Values estimated by a neural network for materials that may not exist (not simulated directly)

Calculations on Ccce AuSn$_{4}$(010)/I-42m Cu$_{2}$HgGeS$_{4}$(001) with ML-r2SCAN+rVV10 with HSE06 band edges (remark: this method failed a lab check) yield an n-type Schottky barrier height of 0.14 eV.
With ML-r2SCAN+rVV10 with HSE06 band edges, we obtain for P4/mbm Mo$_{3}$B$_{2}$(110)/Fd-3m Y$_{2}$Ti$_{2}$O$_{7}$(100) (remark: this method failed a lab check) an n-type Schottky barrier height of 0.71 eV.
With ML-r2SCAN+rVV10 with HSE06 band edges, we obtain for Fm-3m Ag(111)/R-3m La$_{2}$GeI$_{2}$(0001) (remark: this method failed a lab check) an n-type Schottky barrier height of -0.10 eV.
With ML-r2SCAN+rVV10 with HSE06 band edges, we obtain for I4/m Nb$_{5}$Se$_{4}$(110)/I4/mmm SrO$_{2}$(001) (remark: this method failed a lab check) an n-type Schottky barrier height of 2.82 eV.
With ML-r2SCAN+rVV10 with HSE06 band edges, we obtain for Pa-3 CuS$_{2}$(100)/P4$_{2}$/mnm SnO$_{2}$(110) (remark: this method failed a lab check) an n-type Schottky barrier height of -0.10 eV.
With ML-r2SCAN+rVV10 with HSE06 band edges, we obtain for I4$_{1}$/amd MoB(001)/R-3m YOF(0001) (remark: this method failed a lab check) an n-type Schottky barrier height of 2.91 eV.
With ML-r2SCAN+rVV10 with HSE06 band edges, we obtain for Cmcm LaRh(010)/F-43m BN(100) (remark: this method failed a lab check) an n-type Schottky barrier height of 3.60 eV.
Calculations on Fm-3m Co2MnSi(110) on P63mc AlN(10-10) with ML-r2SCAN+rVV10 with HSE06 band edges (remark: this method failed a lab check) yield an n-type Schottky barrier height of 2.93 eV.
Calculations on Pmmn RuB$_{2}$(100)/P6$_{3}$mc AlN(0001)A with ML-r2SCAN+rVV10 with HSE06 band edges (remark: this method failed a lab check) yield an n-type Schottky barrier height of 2.74 eV.
With ML-r2SCAN+rVV10 with HSE06 band edges, we obtain for Fm-3m Au(111)/C2/c CaGa$_{4}$O$_{7}$(100) (remark: this method failed a lab check) an n-type Schottky barrier height of 2.25 eV.
With ML-r2SCAN+rVV10 with HSE06 band edges, we obtain for P-6m2 LiPd(0001)/Pmc2$_{1}$ AlGaN$_{2}$(100) [wurtzite (11-20)], fit 2 (remark: this method failed a lab check) an n-type Schottky barrier height of 2.13 eV.
Calculations on Cmcm TaB(001)/F-43m GaAs(110) with ML-r2SCAN+rVV10 with HSE06 band edges (remark: this method failed a lab check) yield an n-type Schottky barrier height of 0.68 eV.